# Surrogate-model predictions for possibly hypothetical materials (not first-principles results)

Compound; Symmetry; Theory; Photon energy at which the direct absorption coefficient reaches 10 μm⁻¹ [eV]
CaYAlGeO₆; No. 73; ML-r2SCAN+U shifted to the HSE06 gap; 6.66